# Machine-learning estimates for materials that may not exist

According to ML-r²SCAN+U, CaCr2O(VO4)2 in Pnma has a bulk modulus of 112 GPa.
According to ML-r²SCAN, a neutral Cd vacancy in Ta3Au4Cd3 in P4/mmm (Cd-rich) has an E_form of 0.88 eV.
According to ML-r²SCAN, the (130) surface of Hf2ZrCrN in Cmcm has an E_surf of 1.96 J m⁻².
According to ML-r²SCAN, Lu2MoO6 in I-42m has a mean κ_lat at 300 K with no phonon–isotope scattering (r2SCAN phonon BTE) of 2.82 W/mK.
At the ML-r²SCAN level, ScCaPtMn in P4mm shows a bulk modulus of 62 GPa.
At the ML-r²SCAN level, Ti2NiPtAl2 in P-6m2 shows a bare plasma frequency ωpl of 3.41 eV.
According to ML-r²SCAN+rVV10, the (100) surface of La4IrSe2S in P2/m has an E_surf of 1.11 J m⁻².
At the ML-HSE level, a substitutional lithium impurity at the copper site (Li_Cu) in Rb2CuAlP2 in Ibam (remark: further charges may be stable) shows a charge-state transition level (0/-1) referenced to the VBM of 1.24 eV.